Estimates for ideal, clean interfaces

crystal & method & remark & result \\
\hline
Nb2AlC(0001)/Au(111) stack & ML-r2SCAN+rVV10 & - & work of interfacial separation 4.19 J/m^2 \\
TiAl(101)/RhSi(001) (FeSi structure) interface & ML-r2SCAN+rVV10 & this method has passed no lab check, and failed one on pairs that react & work of separation (WoS) 3.53 J/m^2 \\
ZrSi2(001)/Sr(0001) stack & ML-r2SCAN+rVV10 & - & work of interfacial separation 1.62 J/m^2 \\
CdO(100)/Sr2ZnN2(110) stack & ML-r2SCAN+rVV10 & - & work of interfacial separation 1.35 J/m^2 \\